Machine-learning estimates, not calculations

bixbyite indium(III) oxide (space group #206), Ca–Ga complex (Ca(In)–Ga(In)) by ML-predicted HSE06 hybrid DFT (remark: shallow levels aren't counted) -> (0/-1) thermodynamic transition level above the valence band edge 0.9 eV
corundum (aluminum oxide), Fe–Fe complex (Fe(Al)–Fe(i)) by ML-HSE06 hybrid DFT (remark: shallow levels aren't counted) -> (0/-1) thermodynamic transition level above the valence band edge 5.49 eV